# ML estimates (not simulated directly)

[ML-DFT (r2SCAN)] monoclinic Cu2 S2 Sn1 [Pm, no. 6]: CBM effective mass = 0.44 mₑ
[ML-r2SCAN+U] tetragonal Ca30 Fe1 O32 V1 [P4/mmm, no. 123]: CBM effective mass = 7.1 mₑ
[ML-DFT (r2SCAN)] monoclinic Ca1 F8 Y2 [C2, no. 5]: CBM effective mass = 1.14 mₑ
[ML-r2SCAN+rVV10] K5AgSb2 [P63/mmc]: CBM effective mass = 0.237 mₑ
[ML-r2SCAN+rVV10] LaGdAtBr5 [C2/m]: CBM effective mass = 25.0 mₑ
[ML-r2SCAN+rVV10] monoclinic H7 N1 S2 [P2₁/c, no. 14]: CBM effective mass = 0.73 mₑ
[ML-r2SCAN+U] orthorhombic Cr10 O15 Zn1 [Cmce, no. 64]: CBM effective mass = 6.8 mₑ
[ML-DFT (r2SCAN)] tetragonal Mo4 Na4 O16 Pu1 [I4₁/a, no. 88]: CBM effective mass = 37 mₑ
[ML-r2SCAN+rVV10] C24H20Cl2O2 [P-1]: CBM effective mass = 5.4 mₑ
[ML-r2SCAN+rVV10] monoclinic Bi2 Mo1 O6 [P2₁, no. 4]: CBM effective mass = 2.10 mₑ
[ML-DFT (r2SCAN)] monoclinic N6 Nb1 Si2 Ta1 [P2₁/c, no. 14]: CBM effective mass = 0.90 mₑ
[ML-r2SCAN+rVV10] monoclinic Ge1 H2 N4 O1 Si1 [P2₁, no. 4]: CBM effective mass = 0.51 mₑ
[ML-r2SCAN+U] RbPaOCl4 [C2/m]: CBM effective mass = 39 mₑ
[ML-DFT (r2SCAN)] orthorhombic F2 O23 Si10 Zn4 [P2₁2₁2, no. 18]: CBM effective mass = 0.61 mₑ
[ML-r2SCAN+rVV10] SnGeS2 [Pm]: CBM effective mass = 0.30 mₑ
[ML-r2SCAN+U] tetragonal Mn1 Nb1 O6 Ta1 [P4₂nm, no. 102]: CBM effective mass = 2.30 mₑ
[ML-r2SCAN+rVV10] C8H10F2N6O3 [P-1]: CBM effective mass = 6.8 mₑ
[ML-DFT (r2SCAN)] monoclinic Co2 F10 O2 Tl3 V1 [P2₁/c, no. 14]: CBM effective mass = 29 mₑ
[ML-r2SCAN+rVV10] monoclinic Ag1 Cl3 K1 Na1 [P2₁/m, no. 11]: CBM effective mass = 0.56 mₑ
[ML-DFT (r2SCAN)] KBa4SiS4 [Pban]: CBM effective mass = 0.73 mₑ
[ML-DFT (r2SCAN)] monoclinic Be1 F6 Na1 Y1 [P2₁/m, no. 11]: CBM effective mass = 0.67 mₑ
[ML-r2SCAN+rVV10] monoclinic Au1 Cl6 Hg1 K2 [C2/m, no. 12]: CBM effective mass = 6.5 mₑ
[ML-r2SCAN+U] triclinic Ag3 Au1 Cu8 O6 [P1̄, no. 2]: CBM effective mass = 1.48 mₑ
[ML-r2SCAN+rVV10] SrAcZrNpTe2S4 [Imma]: CBM effective mass = 0.52 mₑ
[ML-r2SCAN+rVV10] monoclinic Bi3 Ca6 P1 [P2₁/c, no. 14]: CBM effective mass = 0.168 mₑ
[ML-r2SCAN+rVV10] Sr7H11NO5 [P-1]: CBM effective mass = 1.49 mₑ
[ML-DFT (r2SCAN)] rhombohedral Br1 K1 N2 [R3̄m, no. 166]: CBM effective mass = 0.94 mₑ
[ML-DFT (r2SCAN)] monoclinic Ag3 Ga1 Se4 Sr1 [C2/c, no. 15]: CBM effective mass = 0.182 mₑ
[ML-r2SCAN+rVV10] trigonal Ba2 H1 N1 [P3̄m1, no. 164]: CBM effective mass = 0.66 mₑ
[ML-r2SCAN+rVV10] triclinic As1 Sc2 Se2 Te4 [P1̄, no. 2]: CBM effective mass = 0.44 mₑ
[ML-r2SCAN+rVV10] monoclinic Dy9 F17 Hg3 S8 [Cc, no. 9]: CBM effective mass = 0.79 mₑ
[ML-r2SCAN+rVV10] Mg4Se3S [Pmn21]: CBM effective mass = 0.236 mₑ